MgPd2Ga (#194) by ML-DFT-r2SCAN → estimated bandgap 0.00 eV